Output of a DFT surrogate for materials that may not exist.

Hf3La/zirconia gate stack | ML-DFT-r2SCAN (remark: a learned potential made the glass; this method failed a lab check) | effective work function 3.60 eV
As2Te2S(11-20) (R-3m), from the bulk band edges | ML-r2SCAN+rVV10 | ionization potential 5.12 eV
amorphous Sr51Ta36La13 oxide | an ML model of a learned potential | density 5.72 g/cm³
LaHSe (P6_3/mmc) | ML-DFT-r2SCAN | shear modulus 50 GPa
CrSiIr4O14 (P1), vacancy-mediated O self-diffusion, path: the easiest | ML-r2SCAN+U on a learned potential's paths | migration barrier 1.87 eV
amorphous Te-Ge-Si-S (21 at.% Ge, 10 at.% Si and 4 at.% S, balance Te) | ML-r2SCAN with HSE06's shift (remark: a learned potential made the glass; this method failed a lab check) | predicted Tauc gap 0.67 eV
KLa4NbFeAs5O18 (P2_1) | ML-DFT-r2SCAN | electronic permittivity by r2SCAN 4.12
WNi4 on 4H-SiC(0001) | ML-r2SCAN with HSE06 band edges (remark: this method failed a lab check) | electron barrier 1.52 eV
CdGeP2 (I-42d), Sb(Ge) | ML-DD-RSH-CAM (remark: further charges may be stable) | transition level above valence band (+1/0) 1.56 eV
amorphous tantalum titanium niobium oxide (Ta0.79Ti0.17Nb0.04O2.415) | ML-r2SCAN with HSE06's shift (remark: a learned potential made the glass; this method failed a lab check) | predicted Tauc gap 4.43 eV
KCaMgSbO (Pmmm), (111) surface | ML-r2SCAN+rVV10 | ionization potential 3.04 eV
SnMn3O4 (P6/mmm) | ML-r2SCAN+U | bulk modulus 107 GPa